Estimates from a network trained on simulations for known or invented materials (not simulated directly):

At the ML-r2SCAN+U level, CaMo(BO3)2 in C2/c shows an effective hole mass of 7.7 m_e.

According to ML-r2SCAN+rVV10, Cs6La2Y3Ag3I18Cl6 in P-1 has an effective hole mass of 1.97 m_e.

At the ML-r2SCAN+rVV10 level, Ca₁₆Bi₃₁AsO₆₄ in Cm, #8 shows an effective hole mass of 5.3 m_e.

According to ML-r2SCAN+rVV10, CsRb₂CaI₅ in Immm, #71 has an effective hole mass of 1.92 m_e.

At the ML-r2SCAN+U level, Sr₃Cr₂O₇ in I4/mmm, #139 shows an effective hole mass of 2.98 m_e.

According to ML-r2SCAN+rVV10, Li(NH3)BH4 in Pnma has an effective hole mass of 4.2 m_e.

At the ML-r2SCAN+U level, K₃Ni₂SbO₆ in P6₃22, #182 shows an effective hole mass of 10.0 m_e.

At the ML-r²SCAN level, Ti₂Fe₂Os₂AlSb in P1, #1 shows an effective hole mass of 0.70 m_e.

According to ML-r2SCAN+rVV10, AlPNCl5 in P-1 has an effective hole mass of 7.6 m_e.

At the ML-r²SCAN level, Ba₃Ir₂H₁₂ in P-3m1, #164 shows an effective hole mass of 15.9 m_e.

According to ML-r2SCAN+rVV10, Sr(NO₂)₂ in Ccce, #68 has an effective hole mass of 3.5 m_e.

At the ML-r2SCAN+rVV10 level, KNa(NH₂)₂ in Pnma, #62 shows an effective hole mass of 3.3 m_e.

According to ML-r2SCAN+rVV10, PtGe₂V₄O₁₆ in P-1, #2 has an effective hole mass of 5.2 m_e.

At the ML-r²SCAN level, Nd₃CoFeO₇ in P6₃, #173 shows an effective hole mass of 6.3 m_e.

At the ML-r²SCAN level, Al2MoB2O9 in P-1 shows an effective hole mass of 4.9 m_e.

At the ML-r2SCAN+U level, Pb₃Cu₈ZnO₈ in P2/c, #13 shows an effective hole mass of 2.42 m_e.

According to ML-r2SCAN+rVV10, Ta3SeI3Br2Cl2 in R32 has an effective hole mass of 6.7 m_e.

At the ML-HSE06 with spin-orbit coupling where it matters, averaged at 300 K, over all directions level, KLa₅S₈ in I-4, #82 shows a ⟨m_h*⟩ (HSE06) of 1.28 m_e.

At the ML-r²SCAN level, NaY₃TlCuMo₂O₁₄ in Cc, #9 shows an effective hole mass of 6.6 m_e.

At the ML-r²SCAN level, K2Rb2Ba3F10 in F-43m shows an effective hole mass of 9.6 m_e.

At the ML-r2SCAN+rVV10 level, K₄ScCe₃S₈ in Cmc2₁, #36 shows an effective hole mass of 48 m_e.

At the ML-r2SCAN+rVV10 level, Ba2ScCl7 in P21 shows an effective hole mass of 6.0 m_e.

At the ML-r²SCAN level, LiMg₂TcN₄ in Pmn2₁, #31 shows an effective hole mass of 3.08 m_e.

According to ML-r²SCAN, CsY(BH₄)₄ in C222₁, #20 has an effective hole mass of 4.9 m_e.

According to ML-HSE06, Mg₂YIrSe₆ in P2₁/c, #14 has an effective hole mass of 1.14 m_e.

According to ML-r2SCAN+rVV10, K₄Na₂Ca₃Th₃I₂₄ in P2₁, #4 has an effective hole mass of 5.8 m_e.

According to ML-r2SCAN+U+rVV10, CaTiMnNbO8 in P-1 has an effective hole mass of 5.8 m_e.

According to ML-r2SCAN+rVV10, TiP₂Se₆ in Fdd2, #43 has an effective hole mass of 1.71 m_e.

At the ML-r2SCAN+rVV10 level, LiAs₃O₈ in C2/c, #15 shows an effective hole mass of 2.33 m_e.

At the ML-r2SCAN+U level, MnSiSnAsO₆ in Pnma, #62 shows an effective hole mass of 7.2 m_e.

According to ML-r²SCAN, Cs3Ti2ON3 in Pnma has an effective hole mass of 2.73 m_e.

According to ML-r2SCAN+U, LiCrTi2O6 in P-1 has an effective hole mass of 13.1 m_e.